Machine-learning estimates, not calculations

Within ML-r2SCAN+rVV10, P6/mmm AlB2(0001) on F-43m GaAs(111)B (remark: this method failed a lab check: work of separation) is found to have a work of separation of 1.43 J/m².